Estimated by a model fitted to DFT

| Formula | Theory | Work of separation [J/m²] |
|---|---|---|
| pyrite-type palladium diantimonide (111) on top of cubic LaZn(111) | ML-predicted r2SCAN+rVV10 | 3 |
| tetragonal ditungsten boride (101) on top of bcc potassium(100) | ML-predicted r2SCAN+rVV10 | 1.1 |